Estimated by a model fitted to DFT

P63/mmc Sm(0001) on P-3m1 TiSe2(0001) by ML-predicted r2SCAN+rVV10 => work of separation 2.54 J/m²
TlInTe₂(100) (I4/mcm) with a TiSi₂(010) (Fddd) overlayer by ML-predicted r2SCAN+rVV10 (remark: this method failed a lab check: work of separation) => work of separation 0.89 J/m²
LiGa(111) (Fd3̄m) with an AuSn₄(001) (Ccce) overlayer by ML-predicted r2SCAN+rVV10 => work of separation 1.23 J/m²
Cmcm YGe3(010) on P63/mmc GaSe(0001) by ML-predicted r2SCAN+rVV10 (remark: this method failed a lab check: work of separation) => work of separation 1.01 J/m²
Ti₆O(101̄0) (P3̄1c) with a W₅Si₃(100) (I4/mcm) overlayer by ML-predicted r2SCAN+rVV10 => work of separation 5.17 J/m²
CuCl(111)A (F4̄3m) with a CuS(0001) (P6₃/mmc) overlayer by ML-predicted r2SCAN+rVV10 (remark: this method failed a lab check: work of separation) => work of separation 0.48 J/m²
Fm-3m TaN(100) on Pmc21 AlGaN2(010) [wurtzite (10-10)] by ML-predicted r2SCAN+rVV10 (remark: this method failed a lab check: work of separation) => work of separation 2.59 J/m²
CsHgF₃(110) (Pm3̄m) with a V₃Si(100) (Pm3̄n) overlayer by ML-predicted r2SCAN+rVV10 (remark: this method failed a lab check: work of separation) => work of separation 2.83 J/m²
SrAgP(0001) (P6₃/mmc) with a Bi₄Se₃(0001) (R3̄m) overlayer by ML-predicted r2SCAN+rVV10 (remark: this method failed a lab check: work of separation) => work of separation 0.96 J/m²
Y₂S₃(101̄) (P2₁/m) with a Co(101̄0) (P6₃/mmc) overlayer by ML-predicted r2SCAN+rVV10 (remark: this method failed a lab check: work of separation) => work of separation 1.47 J/m²
P-6m2 MoP(10-11) on P4/mmm TaRu(111) by ML-predicted r2SCAN+rVV10 => work of separation 4.26 J/m²
TaB₂(101̄1) (P6/mmm) with a Pd(111) (Fm3̄m) overlayer by ML-predicted r2SCAN+rVV10 => work of separation 3.84 J/m²
CaS(100) (Fm3̄m) with a K₂Te(111) (Fm3̄m) overlayer by ML-predicted r2SCAN+rVV10 => work of separation 0.23 J/m²
WSe₂(0001) (P6₃/mmc) with an AgAlTe₂(110) (I4̄2d) overlayer by ML-predicted r2SCAN+rVV10 => work of separation 0.21 J/m²
Ba₂NF(011̄2) (R3̄m) with a Mo₃Si(111) (Pm3̄n) overlayer by ML-predicted r2SCAN+rVV10 (remark: this method failed a lab check: work of separation) => work of separation 0.92 J/m²
TaRuSb(110) (F4̄3m) with an YZn(110) (Pm3̄m) overlayer by ML-predicted r2SCAN+rVV10 (remark: this method failed a lab check: work of separation) => work of separation 2.95 J/m²
Ag(110) (Fm3̄m) with a Ti₂N(110) (P4₂/mnm) overlayer by ML-predicted r2SCAN+rVV10 => work of separation 3.01 J/m²
Fm-3m NiSi2(110) on Cmcm YGe(010) by ML-predicted r2SCAN+rVV10 => work of separation 2.14 J/m²
TbNiSb(110) (F4̄3m) with a ZrS(001) (P4/nmm) overlayer by ML-predicted r2SCAN+rVV10 (remark: this method failed a lab check: work of separation) => work of separation 1.09 J/m²
Al(111) in contact with LiTaO₃(101̄0) (lithium niobate structure) by ML-predicted r2SCAN+rVV10 (remark: this method failed a lab check: a work of adhesion's change between two substrates) => work of separation 1.13 J/m²
BaBiO₃(010) (C2/m) with a LaNi₂(100) (Fd3̄m) overlayer by ML-predicted r2SCAN+rVV10 (remark: this method failed a lab check: work of separation) => work of separation 3.26 J/m²
BaH₂(100) (Pnma) with an YPt₃(100) (Pm3̄m) overlayer by ML-predicted r2SCAN+rVV10 (remark: this method failed a lab check: work of separation) => work of separation 2.42 J/m²
CdS(101̄0) (P6₃mc) with a Zr₂Ni(211) (I4/mcm) overlayer by ML-predicted r2SCAN+rVV10 (remark: this method failed a lab check: work of separation) => work of separation 2.11 J/m²
Pt(100) (Fm3̄m) with a Ga(001) (Cmce) overlayer by ML-predicted r2SCAN+rVV10 => work of separation 4.39 J/m²
CaF₂(111) (Fm3̄m) with a NaTlO₂(101̄4) (R3̄m) overlayer by ML-predicted r2SCAN+rVV10 => work of separation 0.48 J/m²
P63/mmc Tm(10-10) on Pnma Ni3B(011) by ML-predicted r2SCAN+rVV10 => work of separation 4.28 J/m²
PbF₂(110) (Fm3̄m) with a Mg₃Nb₆O₁₁(011̄2) (P3̄m1) overlayer by ML-predicted r2SCAN+rVV10 => work of separation 1.81 J/m²
Ba₂Bi₂O₅(101̄) (P2₁/c) with a CaGa₄O₇(201̄) (C2/c) overlayer by ML-predicted r2SCAN+rVV10 => work of separation 1.17 J/m²
Pm-3m SrTl(110) on C2/m MgV2O6(001) by ML-predicted r2SCAN+rVV10 (remark: this method failed a lab check: work of separation) => work of separation 1.26 J/m²
SrAs(101̄0) (P6̄2m) with a BiSe₂(100) (C2/m) overlayer by ML-predicted r2SCAN+rVV10 => work of separation 1.22 J/m²
TeO₃(101̄1) (R3̄c) with a Co₂MnSn(100) (Fm3̄m) overlayer by ML-predicted r2SCAN+rVV10 (remark: this method failed a lab check: work of separation) => work of separation 4.45 J/m²
HfRu(110) (Pm3̄m) with an IrO₂(110) (P4₂/mnm) overlayer by ML-predicted r2SCAN+rVV10 => work of separation 4.66 J/m²